Actually the ML-estimated band gap energy of Rb0.02K0.98Pb2Cl5 is 4.38 electron volts.
Just to confirm, the room-temperature ML-estimated direct band gap of Si0.096Ge0.882Sn0.0209Sb0.0011 is 0.9 electron-volts.
Slide 4: RuSbS at a glance
ML-estimated energy gap: 1.2 electronvolts
Zn2TeSe — ML-estimated band gap: 2.4 eV